Machine-learning estimates, not calculations

HfO2 (P21/c), In_Hf bound to a nearest-neighbour Hf vacancy in the -5 charge state, monoclinic / ML-estimated r2SCAN / activation energy for migration: 2.32 eV
3C-SiC, Li_i defect and a single Au atom replacing Si on neighbouring sites / ML-predicted HSE06 / binding energy (attraction positive) for Au_Si(-2) + Li_i(+1) → Au_Si–Li_i(-1): 1.68 eV
bixbyite In2O3, Cu on In's site next to interstitial Fe / surrogate HSE06 (remark: shallow levels aren't counted) / transition level below conduction band (+1/0): 0.9 eV
monoclinic ZrO2 (P21/c), Al on Zr's site next to Be on Zr's site / ML-estimated HSE06 / pair binding energy (Al_Zr(0) + Be_Zr(+1) → Al_Zr–Be_Zr(+1)): 1.34 eV